# Properties predicted by machine learning (not calculations)

With ML-r2SCAN+U, we obtain for the (0 1 1) facet of CuRuO₃ (Fddd, no. 70) a work function of 5.4 eV. Calculations on lithium metahafnate (C2/m, no. 12) with ML-r²SCAN yield a hole mass of 2.5 m_e. With ML-r2SCAN+rVV10, we obtain for NaBeAlHgTe₄ (P2₁, no. 4) a mean lattice thermal conductivity with one isotope of each element at 300 K by the Boltzmann equation in r2SCAN of 0.8 W/(m K). Calculations on Am₂N₂Cl₄F (Cmmm, no. 65) with ML-r²SCAN yield an energy of formation of -2.0 eV per atom. With ML-r2SCAN+rVV10 with HSE06 band edges, we obtain for the point defect Rh_Sb in MgGeSb₂ (I4̄2d, no. 122) (remark: further charges may be stable) a transition level above valence band (+1/0) of 0.0 eV. With ML-r²SCAN, we obtain for SnBi2Se4 (Imma) a shear modulus of 16 GPa. With ML-r2SCAN+rVV10, we obtain for BaSrSn₂Se₄ (P2/m, no. 10) a predicted band gap of 1.4 eV. Calculations on Al₂Si₄O₁₁ (2L) with ML-r2SCAN+rVV10 (remark: this method failed a lab check) yield a work of separation of 0.24 J/m².